crystal, space group, theory, result
Tb2Pt2Pb, "P4/mbm, No. 127", ML-r2SCAN, G 37.0 GPa
InTiGePSe6, R3, ML-HSE06, estimated band gap 1.31 eV